Y22Mg21Al7Cu7Rh9 (Pmm2) was studied in ML-r²SCAN, where its Drude plasma energy ħΩ_p equals 2.39 eV.

Sc3Ga5NiAg4As6 (C2/m) was studied in ML-r²SCAN, where its Drude plasma energy ħΩ_p equals 2.15 eV.

Eu1 La1 Mg2 Sn2 (No. 164) was studied in ML-r²SCAN, where its Drude plasma energy ħΩ_p equals 1.94 eV.

Ga1 Mg2 Ni2 (No. 38) was studied in ML-r²SCAN, where its Drude plasma energy ħΩ_p equals 4.94 eV.

Cu1 Rh1 Y3 Zn1 (No. 81) was studied in ML-r²SCAN, where its Drude plasma energy ħΩ_p equals 3.79 eV.

Within ML-r2SCAN+rVV10, Ta5Se8 (P-3m1) is found to have a Drude plasma energy ħΩ_p of 1.96 eV.

Within ML-r²SCAN, Ge4 N4 Pd4 Re1 Ru7 (No. 107) is found to have a Drude plasma energy ħΩ_p of 3.28 eV.

Within ML-r²SCAN, ScHAl2 (Fm-3m) is found to have a Drude plasma energy ħΩ_p of 4.63 eV.

Within ML-r²SCAN, Ga3 Nb2 Ru1 (No. 194) is found to have a Drude plasma energy ħΩ_p of 3.12 eV.

Within ML-r²SCAN, Co4 Cr2 Ir1 Pd6 (No. 71) is found to have a Drude plasma energy ħΩ_p of 3.89 eV.

ScPt4Al (R3m) was studied in ML-r²SCAN, where its Drude plasma energy ħΩ_p equals 3.88 eV.

Zn5Si5Ag3Pt3 (Immm) was studied in ML-r²SCAN, where its Drude plasma energy ħΩ_p equals 4.50 eV.

Within ML-r²SCAN, Cu5 In4 Pd10 Ru1 (No. 59) is found to have a Drude plasma energy ħΩ_p of 3.59 eV.

Ca1 O4 Zr4 (No. 10) was studied in ML-r²SCAN, where its Drude plasma energy ħΩ_p equals 2.41 eV.

La2Sc6Bi2Rh15 (Cmcm) was studied in ML-r²SCAN, where its Drude plasma energy ħΩ_p equals 2.51 eV.

Mg2CuNiAs2 (Pm) was studied in ML-r²SCAN, where its Drude plasma energy ħΩ_p equals 3.09 eV.

Cr1 Fe2 Ga1 N1 (No. 123) was studied in ML-r²SCAN, where its Drude plasma energy ħΩ_p equals 3.04 eV.

Within ML-r²SCAN, SrCd4Sn2Ir3Rh7 (P3m1) is found to have a Drude plasma energy ħΩ_p of 3.43 eV.

Within ML-r²SCAN, In1 Mo1 Rh1 (No. 216) is found to have a Drude plasma energy ħΩ_p of 2.08 eV.

Ti2S3 (R-3m) was studied in ML-r2SCAN+rVV10, where its Drude plasma energy ħΩ_p equals 2.95 eV.

Er (P63/mmc) was studied in ML-r²SCAN, where its Drude plasma energy ħΩ_p equals 3.35 eV.

Within ML-r²SCAN, Ge4 Ni1 Ti2 (No. 63) is found to have a plasma energy ħω_p (r2SCAN) of 2.60 eV.

Ga10 Pd1 Si2 (No. 139) was studied in ML-r²SCAN, where its Drude plasma energy ħΩ_p equals 4.97 eV.

In3 Mg2 Rh2 (No. 12) was studied in ML-r²SCAN, where its Drude plasma energy ħΩ_p equals 4.71 eV.

Ir2 P2 Sr1 (No. 139) was studied in ML-r²SCAN, where its Drude plasma energy ħΩ_p equals 4.45 eV.

Within ML-r²SCAN, Ag2Sn2P3Pt2Rh2 (Immm) is found to have a Drude plasma energy ħΩ_p of 3.56 eV.

Within ML-r²SCAN, Ag2 Pt1 Sn4 Zn3 (No. 115) is found to have a Drude plasma energy ħΩ_p of 6.16 eV.

Within ML-r²SCAN, Sr4Ga3Al (Pmm2) is found to have a Drude plasma energy ħΩ_p of 2.77 eV.

Within ML-r²SCAN, Al1 Ca4 Pt2 Y2 Zn3 (No. 12) is found to have a Drude plasma energy ħΩ_p of 2.76 eV.

Within ML-r²SCAN, C6 Hf3 Mo1 Zr2 (No. 147) is found to have a Drude plasma energy ħΩ_p of 2.76 eV.

Within ML-r²SCAN, B6 Bi2 Ge4 Na1 Ni27 (No. 8) is found to have a Drude plasma energy ħΩ_p of 2.38 eV.

Within ML-r²SCAN, Al1 Ir4 Mg1 Sc2 (No. 123) is found to have a Drude plasma energy ħΩ_p of 5.60 eV.